# Machine-learning estimates for real and hypothetical materials (not simulated directly)

tetragonal CaIr4Ge6 (space group I-42m) / ML-PBEsol / resistivity at 300 K 60 μΩ cm
SmNiBN (space group P4/nmm) / ML-r2SCAN / resistivity at 300 K 24.5 μΩ cm
Mn3Sb (space group Pm-3m) / ML-PBEsol / resistivity at 300 K 42.6 μΩ cm
SiAg3 (space group Pm-3m) / ML-PBEsol / resistivity at 300 K 8.5 μΩ cm
cubic Zr2CuZn (space group Fm-3m) / ML-r2SCAN / resistivity at 300 K 77 μΩ cm
tetragonal LaGa2Si2 (space group I4/mmm) / ML-PBEsol+SOC / resistivity at 300 K 21.1 μΩ cm
hexagonal Hf2CdAs (space group P6_3/mmc) / ML-r2SCAN / resistivity at 300 K 31.7 μΩ cm
rhombohedral RbNaTaTeO6 (space group R-3m) / ML-r2SCAN / resistivity at 300 K 42.0 μΩ cm